Neural-network predictions for real and hypothetical materials:

1. (100) LiSi2N3 surface (Imm2): ML-r2SCAN meta-GGA IP 5.91 eV
2. Sb2O5 (Pm-3m), (111) surface: ML-r2SCAN meta-GGA IP 7.69 eV
3. RbHg2GaS4 (I-42m), (001) surface: ML-r2SCAN+rVV10 IP 5.28 eV
4. AgWO2(VO4) (Pnma), (012) surface plane: ML-r2SCAN meta-GGA IP 7.11 eV
5. C5H5O2N3 (P21/m), (100) surface: ML-r2SCAN+rVV10 IP 5.72 eV
6. (001) Sr4SbAsO surface (I4mm): ML-r2SCAN meta-GGA IP 3.38 eV
7. Ba4RuRe2O12 (R-3m), (10-11) surface: ML-r2SCAN meta-GGA IP 3.20 eV
8. lithium thallium sulfide (LiTlS2) (P-421m), (110) surface plane: ML-r2SCAN+rVV10 IP 6.10 eV
9. magnesium tungsten nitride (Mg3WN4) (Pmn21), (010) surface plane: ML-r2SCAN meta-GGA IP 4.98 eV
10. CsKCaMgAs2 (F-43m), (100) surface: ML-r2SCAN meta-GGA IP 2.33 eV
11. (001) LiBN7 surface (Pnma): ML-r2SCAN meta-GGA IP 6.43 eV
12. NaGaSiSe4 (I222), (110) surface: ML-r2SCAN meta-GGA IP 5.27 eV
13. ZnAl2O4 (zinc aluminate) (Pnma), (100) surface plane: ML-r2SCAN meta-GGA IP 5.65 eV
14. (100) Na2Lu6MgZn3O14 surface (Pbcn): ML-r2SCAN+rVV10 IP 5.00 eV
15. Nd2Zr2O7 (Fd-3m), (110) surface: ML-r2SCAN meta-GGA (remark: 4f levels left out) IP 5.42 eV
16. KBePO4 (potassium beryllium phosphate) (Pna21), (201) surface plane: ML-r2SCAN meta-GGA IP 5.75 eV
17. BaTe (Fm-3m), (100) surface: ML-r2SCAN+rVV10 IP 4.53 eV
18. (3-2-12) Mn4Cr2Sb8O25 surface (R-3): ML-r2SCAN+U IP 5.64 eV
19. (011) C7H5CuN6S surface (P21/c): ML-r2SCAN meta-GGA IP 4.72 eV
20. lithium cerium nitride (Li2CeN2) (P-3m1), (10-11) surface plane: ML-r2SCAN meta-GGA IP 3.09 eV
21. NaCdTeI (P3m1), (11-20) surface: ML-r2SCAN+rVV10 IP 5.56 eV
22. (100) Na3AsSe3 surface (P213): ML-r2SCAN+rVV10 IP 4.85 eV
23. calcium yttrium silver telluride (CaYAgTe3) (Pnma), (100) surface plane: ML-r2SCAN meta-GGA IP 5.17 eV
24. scandium silver tantalum oxide (ScAgTa2O7) (P4122), (001) surface plane: ML-r2SCAN meta-GGA IP 5.87 eV